crystal  space group  system  functional  remark  result
Ca2VAsO6  P21/m  -  ML-r²SCAN+U  -  compression modulus 138 GPa
amorphous B56Y31Mg10Ti3 oxide  -  -  ML-r²SCAN+rVV10  a learned potential made the glass  gravimetric density 3.53 g/cc
VCdAc₂  Fm-3m  (110) slab  ML-RPBE  -  hydrogen adsorption energy calculated with the RPBE functional -0.53 eV
a-Mg–La–Si–O (32.7 at.% Mg, 11.1 at.% La, 2.3 at.% Si and 53.9 at.% O)  -  -  ML-r2SCAN  a learned potential made the glass  formation energy per atom (ΔEf) -3.00 eV per atom
monolayer HfSe2 on Nb2CS2  -  -  ML-r²SCAN+rVV10  -  energy per unit area to separate the interface into unrelaxed slabs 0.28 J/m2
Sn₂In₆Ca₃Se₈S₆  I4cm  -  ML-r2SCAN  -  compression modulus 37.3 GPa
CsRbSe₂H₂  Pm  -  ML-r2SCAN  -  optical dielectric constant calculated with r2SCAN 3.00
RbLa2SbS2  P-3m1  (0001) surface  ML-r²SCAN+rVV10  -  ionization potential (IP) 1.46 eV
Pt₃MgSr₇Ba₆  P4₂/mnm  -  ML-r2SCAN  -  elastic shear modulus 9.3 GPa
TlLuTe₂  R-3m  (0001) slab  ML-r2SCAN  -  adsorption energy of OOH calculated with the r²SCAN functional 3.75 eV
TiCuBi₂O₆  R3  -  ML-r2SCAN  -  effective mass (holes) 4.1 m_0
CoBa2GaS  P4/mmm  -  ML-r2SCAN  -  estimated energy band gap 0.00 eV
TiGa₄O₈  C2/m  hydrogen interstitial (Hᵢ)  ML-r²SCAN with HSE06 band edges  further charges may be stable  trap level Et − Ev (+/0) 3.55 eV
Ga₄NiPd₃La₂  P321  -  ML-r2SCAN  -  elastic shear modulus 18.1 GPa
orthorhombic zirconium monosilicide (010) on top of β-BeO₂H₂(101)  -  -  ML-r²SCAN+rVV10  this method failed a lab check  work of separation 0.61 J/m2
SnInTi₂C  P2₁/m  -  ML-r2SCAN  -  estimated energy band gap 0.00 eV
Na₃AsS₃ (trisodium trithioarsenite)  P2₁3  (201) slab, from the bulk band edges  ML-r²SCAN+rVV10  -  ionization potential (IP) 5.01 eV
CoU₃SrBa₅O₁₄  P1  -  ML-r²SCAN+U  -  effective mass (holes) 15.4 m_0
a-Nb–Ti–O (20.9 at.% Nb, 9 at.% Ti and 70.1 at.% O)  -  -  ML-r²SCAN+rVV10  a learned potential made the glass  formation energy per atom (E_form) -2.97 eV per atom
VMn₂SbO₆  Pnma  -  ML-r²SCAN+U  -  effective mass (holes) 7.4 m_0
CdCs₂Te₂  Ibam  -  ML-r²SCAN+rVV10  -  effective mass (holes) 1.99 m_0
Ni₃B₇O₁₃F  R3c  at 300 K  ML-r2SCAN  -  isotopically pure lattice thermal conductivity 9.7 W/m-K
Hf (hafnium metal)  P6/mmm  Co at infinite dilution  ML-r2SCAN  -  dissolution energy from the elemental solute 0.99 eV
Nb3Al2  I4/mmm  -  ML-r²SCAN+rVV10  -  estimated energy band gap 0.00 eV
CsCoRhCl6  C2  -  ML-r²SCAN+U+rVV10  -  effective mass (holes) 8.0 m_0
c-BN(001)/ScPt interface  -  -  ML-r²SCAN with HSE06 band edges  this method failed a lab check  n-SBH 3.32 eV
GaAu₃NiY₃CaSi₃  P6₃/mmc  neutral nickel vacancy (V_Ni), Ni-rich  ML-r2SCAN  -  defect formation enthalpy ΔHf 1.69 eV
LuGeSe₃  P2₁/c  (001) slab  ML-r2SCAN  -  ionization potential (IP) 5.93 eV
K3HfCu5Te6  P21  -  ML-r2SCAN  -  optical dielectric constant calculated with r2SCAN 6.88
AsNS₃  Ima2  -  ML-HSE06  -  electronic part of the relative permittivity (εel) 4.16
TaAgS₃  Pnma  hydrogen interstitial (Hᵢ)  an ML model of the study of a defect (r²SCAN, against HSE06's band edges)  further charges may be stable  defect formation enthalpy at mid-gap EF under the growth conditions most favourable to the defect 0.66 eV
ZnF2  P21/c  (11-1) surface, from the bulk band edges  ML-HSE06  -  ionization potential (IP) 10.02 eV